According to ML-r2SCAN meta-GGA, NbSi2Ge4Mo2 [C2/m] has a reflectivity for light of wavelength 550 nm of 52 %.

At the ML-r2SCAN meta-GGA level, Bi2Pd5Ca [Immm] shows a reflectivity for light of wavelength 550 nm of 55 %.

At the ML-r2SCAN meta-GGA level, RuCo6Fe [Fm-3m] shows a reflectivity for light of wavelength 550 nm of 63 %.

According to ML-r2SCAN meta-GGA, TiMnGeIr [F-43m] has a reflectivity for light of wavelength 550 nm of 58 %.

At the ML-r2SCAN meta-GGA level, Pt3As2 [Ibam] shows a reflectivity for light of wavelength 550 nm of 55 %.

According to ML-r2SCAN meta-GGA, Sc3AgGe2Ru4Pt [P31m] has a reflectivity for light of wavelength 550 nm of 50 %.

According to ML-r2SCAN meta-GGA, BaSb2Au3 [P6/mmm] has a reflectivity for light of wavelength 550 nm of 53 %.

According to ML-r2SCAN meta-GGA, W2CuSn [Pm] has a reflectivity for light of wavelength 550 nm of 53 %.

At the ML-r2SCAN meta-GGA level, In8IrYb2 [P4/mmm] shows a reflectivity for light of wavelength 550 nm of 69 %.

At the ML-r2SCAN meta-GGA level, PtNi2Ti3 [P4/mmm] shows a reflectivity for light of wavelength 550 nm of 46 %.

At the ML-r2SCAN meta-GGA level, In2Ir3Nb [P4/mmm] shows a reflectivity for light of wavelength 550 nm of 54 %.

At the ML-r2SCAN meta-GGA level, Co3Nb [Pm-3m] shows a reflectivity for light of wavelength 550 nm of 66 %.

At the ML-r2SCAN meta-GGA level, AlHf2O3 [P4/mmm] shows a reflectivity for light of wavelength 550 nm of 50 %.

At the ML-r2SCAN meta-GGA level, Ba2RuGa8 [P4/mmm] shows a reflectivity for light of wavelength 550 nm of 64 %.

At the ML-r2SCAN meta-GGA level, Ag6SrGe3Si [P-6m2] shows a reflectivity for light of wavelength 550 nm of 56 %.

At the ML-r²SCAN+rVV10 level, La8Hf2Ge2Te7P2 [Cc] shows a reflectivity for light of wavelength 550 nm of 32 %.

According to ML-r2SCAN meta-GGA, Ti2Zr7HfGe6 [I4/mcm] has a reflectivity for light of wavelength 550 nm of 48 %.

According to ML-r2SCAN meta-GGA, Au6Cu5Sb [P2/m] has a reflectivity for light of wavelength 550 nm of 65 %.

At the ML-r2SCAN meta-GGA level, CrMnSi3 [P-1] shows a reflectivity for light of wavelength 550 nm of 48 %.

According to ML-r2SCAN meta-GGA, Al4Ni [Cmmm] has a reflectivity for light of wavelength 550 nm of 68 %.

According to ML-r2SCAN meta-GGA, CoCuSi5N4 [P-1] has a reflectivity for light of wavelength 550 nm of 31 %.

At the ML-r2SCAN meta-GGA level, InPd3Sb2 [Cmcm] shows a reflectivity for light of wavelength 550 nm of 64 %.

At the ML-r2SCAN meta-GGA level, Sn3Ga2AlCa2 [P1] shows a reflectivity for light of wavelength 550 nm of 61 %.

According to ML-r2SCAN meta-GGA, SnInCd [Imma] has a reflectivity for light of wavelength 550 nm of 86 %.